Compound & Theory & Remark & Result \\
\hline
Tl solute in Al at 900 K & ML-r2SCAN meta-GGA & - & free energy of segregation to grain boundaries -0.73 eV \\
Hg0.3125Cd0.6875Te/Hg0.6875Zn0.3125Te on CdTe(001) & ML-HSE06 + SOC & this method failed a lab check & hole barrier from the first layer into the second -0.22 eV \\